Surrogate-model predictions

[ML-r²SCAN+rVV10] Zr₃Al₃C₅(0001)/Mo₂N(100) junction: interfacial work of separation = 2.98 J/m^2
[ML-r²SCAN+rVV10] Pm-3m CsBr(110) on Cc Cu2GeS3(010): interfacial work of separation = 0.32 J/m^2
[ML-r²SCAN+rVV10] ZrPtGe(100)/MoB₂(10-14) junction: interfacial work of separation = 3.41 J/m^2
[ML-r²SCAN+rVV10] Hf(0001)/SnO₂(101) junction (remark: this method failed a lab check: work of separation): interfacial work of separation = 6.3 J/m^2
[ML-r²SCAN+rVV10] CaHCl(001)/CaS(100) junction: interfacial work of separation = 0.21 J/m^2
[ML-r²SCAN+rVV10] Na₂O(110) (antifluorite type) with a Sc(0001) overlayer (remark: this method failed a lab check: a work of adhesion's change between two substrates): interfacial work of separation = 2.11 J/m^2
[ML-r²SCAN+rVV10] NbP(001)/AgAlSe₂(101) junction (remark: this method failed a lab check: work of separation): interfacial work of separation = 2.21 J/m^2
[ML-r²SCAN+rVV10] Co₂MnSn(110)/AlO₂H(100) junction (remark: this method failed a lab check: work of separation): interfacial work of separation = 0.69 J/m^2